Machine-learning estimates, not calculations

Formula & Method & Ideal work of separation (W$_{sep}$) [J/m^2] \\
\hline
orthorhombic IrSi (010)/hexagonal MoN (10$\bar{1}$1) junction & ML-predicted r²SCAN+rVV10 & 3.19 \\